These notes report only estimates from a machine-learned model of what the named methods would give, not calculations or measurements. Some random noise has been added.

If surrogate HSE06 is used for C$_{\mathrm{S}}$–Ta$_{\mathrm{i}}$ in zincblende SZn, the resulting binding energy E$_b$ (> 0 is attractive) for neutral pair from neutral constituents is about 5.49 eV.
The association energy (energy cost of separating the pair) for neutral defects obtained with surrogate HSE06 for the S–Li complex (S(O)–Li(Hf)) in ordered Hf₀.₅Zr₀.₅O₂ (Pc, modeled as an ordered alloy) is about 2.3 eV.
Next is F at an interstitial site complexed with La at the Sn position in α-tin(II) oxide, where surrogate HSE06 puts the pair binding energy (neutral pair from neutral constituents, energy cost of separating the pair) at 1.8 eV.
We consider Ru at an interstitial site next to a vacant Ga site in gallium monoarsenide, for which the surrogate HSE06 pair binding energy (positive means attraction) for neutral defects is 3.8 eV.
System: Cu on Zn's site next to interstitial Zr in wurtzite ZnO (P63mc); functional: surrogate HSE06; binding energy (positive means attraction) for neutral defects: 3.6 eV.
[surrogate HSE06] The complex binding energy (positive means attraction) for neutral pair from neutral constituents for the gallium–chlorine complex (Ga_{B}–Cl_{N}) in h-BN (P6_3/mmc) is 4.9 eV.
The surrogate HSE06 binding energy Eb for neutral pair from neutral constituents (positive if bound) for the complex formed by a P substitutional on O and a Bi substitutional on La in rhombohedral perovskite AlLaO3 is 3.61 eV.
Surrogate HSE06 | Ge on B's site next to interstitial Al in BN (F-43m) | pair binding energy (positive means attraction) for neutral pair from neutral constituents | about 0.2 eV
Note on a F–Li defect pair (F_O–Li_Hf) in ferroelectric orthorhombic hafnium oxide: binding energy (positive if they attract) (between neutral defects) with surrogate HSE06 is about 5.4 eV.
The surrogate HSE06 number for the association energy for neutral defects (> 0 is attractive) of a Br-on-N substitution next to a Si vacancy defect (Br_N–v_Si) in β-trisilicon tetranitride is about 8.9 eV.
The surrogate HSE06 result for the pairing energy (neutral defects, positive if bound) of a nearest-neighbor Ni_W–Si_W pair in 2H-WS2 (P63/mmc) is about 1.05 eV.
For W on Si's site next to interstitial Co in 3C-SiC (F-43m), the surrogate HSE06 binding energy (positive if they attract) (between neutral defects) is about 2.7 eV.
For the E_bind (neutral pair from neutral constituents, positive means attraction) of copper at an interstitial site next to nickel at an interstitial site (Cu(i)–Ni(i)) in B4 ZnO, surrogate HSE06 yields 1.1 eV.
The predicted E_bind (neutral defects, positive = bound) for the O(i)-Ta(i) complex in cubic BAs, using surrogate HSE06, is 1.08 eV.
With the surrogate HSE06 functional, the binding energy (positive if they attract) (between neutral defects) for interstitial Zn neighboring interstitial vanadium in cadmium(II) telluride (CdTe) works out to 1.8 eV.
If surrogate HSE06 is used for an added hydrogen atom on top of the layer immediately neighbouring substitutional silicon on the Mo site in monolayer MoSe$_{2}$, the resulting binding energy (drop in energy from two distant neutral defects to one neutral pair) is 1.4 eV.
When the Mg(Si)–Pd(i) center in 3C-silicon carbide is treated with surrogate HSE06, the association energy (neutral pair from neutral constituents, energy cost of separating the pair) is 3.0 eV.
Applied to the C-N pair (C_O–Nᵢ) in monoclinic Ga₂O₃, surrogate HSE06 gives the binding energy (positive if they attract) (between neutral defects) as about 3.8 eV.
